ML-r2SCAN gives Ba4Sr5Zn6Cu11 in C2 a daylight transmittance of a 10 nm film of 41 %.

ML-r2SCAN gives TaTi3Ir2Rh4 in I222 a daylight transmittance of a 10 nm film of 13 %.

ML-r2SCAN predicts that ScGa5Ni6 in P321 has a daylight transmittance of a 10 nm film of 28 %.

ML-r2SCAN gives TbAu2Si2 in I4/mmm a daylight transmittance of a 10 nm film of 25 %.

ML-r2SCAN predicts that Hf4C3Al in P6_3/mmc has a daylight transmittance of a 10 nm film of 27 %.

ML-r2SCAN gives Th6C2NCl3 in C2/m a daylight transmittance of a 10 nm film of 52 %.

ML-r2SCAN predicts that Zr30FeCo6Ag7Pt7 in Cm has a daylight transmittance of a 10 nm film of 22 %.

ML-r2SCAN gives SrCu5As2 in P2/c a daylight transmittance of a 10 nm film of 31 %.

ML-r2SCAN gives Mg3Pd4Ba in I4/mmm a daylight transmittance of a 10 nm film of 39 %.

ML-r2SCAN predicts that Au12In3Bi in C2/m has a daylight transmittance of a 10 nm film of 26 %.

ML-r2SCAN predicts that Ca8Zn3Sn12SbPt4Au12 in P-4m2 has a daylight transmittance of a 10 nm film of 32 %.

ML-r2SCAN predicts that Sr4Zn3In in R-3m has a daylight transmittance of a 10 nm film of 35 %.

ML-r2SCAN predicts that MgCu10Ga2 in Fmmm has a daylight transmittance of a 10 nm film of 28 %.

ML-r2SCAN gives Ca2Pt8Ta in P2_1/m a daylight transmittance of a 10 nm film of 19 %.

ML-r2SCAN gives BaB2C2 in P4/mbm a daylight transmittance of a 10 nm film of 62 %.

ML-r2SCAN gives LaNiSnSi in Cmcm a daylight transmittance of a 10 nm film of 27 %.